Neither calculated nor measured, every value below is a machine-learned model's estimate of what the named method would find. Some random noise has been added.

For the nearest-neighbour pair of substitutional La and one Al atom in an interstitial position in Ge, ML-estimated HSE06 gives the pair binding energy (neutral charge states, negative if unbound) as 2.6 eV.
The ML-estimated HSE06 value of the pair binding strength (energy by which the neutral pair lies below its separate neutral constituents) for substitutional Mn on the Al site directly beside the B interstitial in α-Al2O3 is 3.7 eV.
The ML-estimated HSE06 prediction for the neutral-pair binding energy of P occupying one C site with Ge on the Si sublattice as its nearest neighbour in SiC (P63mc) is 0.83 eV.
The ML-estimated HSE06 defect binding energy (pair and separate parts all uncharged, positive means bound) for one Zn atom in an interstitial position adjacent to Sb on the O sublattice in Y2O3 (Ia-3) is about 4.4 eV.
Question: For the Si-on-O substitution with the Pt_i defect as its nearest neighbour in anatase TiO2, what is the binding energy (separated minus paired, all defects neutral) in ML-estimated HSE06? Answer: 3.6 eV.
The value we adopt for the ML-estimated r2SCAN+rVV10 relaxed separation work (lower of the values for leaving the impurity on the film or on the substrate) of rock salt-type NaF(001) covered first with 1.2e15 Al atoms per square centimetre and then with Au(001) (remark: this method failed a lab check: a work of adhesion's change between two substrates) is about 0.46 J/m².
For reference, the ML-estimated r2SCAN dopant segregation energy for the Au_i defect at an interface site in the Ca5Si3/Ge(001) stack (remark: an idealized interface) is -3.55 eV.
With exchange and correlation described by ML-estimated r2SCAN, the relaxed film-substrate work of separation for Pd(001) in contact with HfO2(-111) (baddeleyite structure) across an interface containing 11.5 atoms of C per square nanometre (remark: not checked against measurements) is 0.2 J/m².
For the nearest-neighbour configuration of the Sr-on-Si substitution and Bi on the Si sublattice in SiGe (F-43m), we find the ML-estimated HSE06 binding energy (cost of moving the two defects far apart, all species neutral) to be about 1.53 eV.
At the ML-estimated r2SCAN level, the work of separation after relaxation for W(110) in contact with rock salt-type NaF(001) across an interface containing Mn impurities at 1.3e15 cm⁻² (remark: not checked against measurements) is 0.7 J/m².
